According to ML-r2SCAN+rVV10, the Cu(111)–MgF2(101) interface (remark: this method failed a lab check) has a W_sep of 0.5 J m⁻².
At the ML-r2SCAN+rVV10 level, the Rh(001)–MoSi2(001) interface (remark: this method failed a lab check) shows a W_sep of 5.4 J m⁻².
According to ML-r2SCAN+rVV10, the Ru(0001)–MoSi2(001) interface (remark: this method failed a lab check) has a W_sep of 4.9 J m⁻².
According to ML-r2SCAN+rVV10, the Pt(001)–N-terminated tungsten carbide-type TaN(10−12) interface (remark: this method failed a lab check) has a W_sep of 2.6 J m⁻².
According to ML-r2SCAN+rVV10, the Pd(111)–MoO3(100) interface (remark: this method failed a lab check) has a W_sep of 0.7 J m⁻².
According to ML-r2SCAN+rVV10, the Ag(111)–YB2(10−11) interface (remark: this method failed a lab check) has a W_sep of 2.1 J m⁻².
At the ML-r2SCAN+rVV10 level, NiAl(110) on Y2SiO5(001) (X2 oxyorthosilicate structure) (remark: this method failed a lab check) shows a W_sep of 1.1 J m⁻².
At the ML-r2SCAN+rVV10 level, the Ag(111)–MgF2(101) interface (remark: this method failed a lab check) shows a W_sep of 0.4 J m⁻².